Output of a DFT surrogate for materials that may not exist.

SrMg2MoN4 in Pmn2_1, no. 31 by ML-r2SCAN shifted to the HSE06 gap -> Abbe number 16.4
Na3MoF7 in Cccm, no. 66 by ML-r2SCAN+U -> hole mass (along c) 17.6 m_e